A fitted model's guesses for known or invented materials (not calculations):

According to an ML model of a dielectric-dependent hybrid + spin-orbit coupling, the YAlO₃/AgSbO₃ heterojunction on BiGa₀.₇₅Sc₀.₂₅O₃(001) (remark: this method failed a lab check) has an electron barrier from the first layer into the second of -4.04 eV. According to ML-r2SCAN, LiAlCr4S8 (F-43m) has a hole mass of 4.3 m_e.